compound  space group  theory  result
Hg3MoO6  #148  ML-r2SCAN shifted to the HSE06 gap  onset of direct absorption at 1 per μm 2.72 eV
YCu6Ga6  #71  ML-r²SCAN  longitudinal sound speed 5.17 km/s
V6RuRh  #10  ML-r²SCAN  Curie Weiss temperature 11 K
MgPdO4  #12  ML-r²SCAN  elastic constant (C44) 55.9 GPa
Ca3SCl  #164  ML-r²SCAN  interband ε2 (1.25 eV) 8.5
Sc4PtAl3  #123  ML-r²SCAN  density 5.01 g/cm³
ordered K0.5Rb1.5SrBr4  #53  ML-DD-r2SCANH with spin-orbit coupling  excess of the least direct gap over the band gap by DD-r2SCANH 0.004 eV
Hf15Ge19MoIr9  #12  ML-r²SCAN  density 12.8 g/cm³